Values estimated by a neural network for materials that may not exist:

amorphous Te0.5Ge0.29Ga0.21 by ML-r²SCAN+rVV10 (remark: a learned potential made the glass) → formation energy per atom -0.1 eV/atom
Ge5As4P25 (P-1) by ML-DFT (r2SCAN) → electronic contribution to the dielectric constant from r2SCAN 10
YW2 (P-4m2) by ML-DFT (r2SCAN) (remark: without LO-TO splitting) → highest-frequency Γ mode without LO–TO splitting 229 cm^-1
ScMnFeAl (F-43m) by ML-DFT (r2SCAN) → Drude plasma frequency 2.4 eV
silver(111) bonded to Si-terminated lanthanum oxyorthosilicate (010) by ML-r²SCAN+rVV10 with HSE06 band edges → n-type SBH 2.4 eV
copper aluminum disulfide (110) (I-42d)/NaHoS2(10-14) (R-3m) by ML-r²SCAN+rVV10 with HSE06 band edges (remark: 4f levels left out) → VBM of CuAlS2 relative to NaHoS2 1.0 eV
ErAsTe(1 0 0) slab (Pnma) by ML-DFT (r2SCAN) (remark: 4f levels left out) → E_vac − E_VBM 4.5 eV
Cs2HfTa3O9F3(2 1 0) slab (P213) by ML-DFT (r2SCAN) → E_vac − E_VBM 6.1 eV